These calculated values have been blurred a little, so none is exact

* β-Ga2O3, Sn on Ga's site next to a vacancy of Ga: approximate HSE06 (remark: Sn_Ga–v_Ga can rearrange into a lower defect; v_Ga can rearrange into a lower defect) E_B (neutral) 3.61 eV
* polar orthorhombic HfO2, F_O substitutional defect directly beside Zr at a site normally held by Hf: approximate HSE06 energy released by the reaction F_O(+1) + Zr_Hf(0) → F_O–Zr_Hf(+1) 0.03 eV
* 4H-SiC, single C vacancy adjacent to F on the C sublattice: approximate HSE06 binding energy (positive if they attract) (F_C(+1) + v_C(-2) → F_C–v_C(-1)) 2.29 eV
* wurtzite AlN, complex of a Zr atom occupying an Al site and a vacant N site: approximate HSE06 binding energy at E_F = the valence band's top -1.58 eV
* wurtzite GaN, nearest-neighbour pair of Sc at a site normally held by Ga and In on the Ga sublattice: approximate HSE06 reaction energy gain for In_Ga(0) + Sc_Ga(0) → In_Ga–Sc_Ga(0) -0.06 eV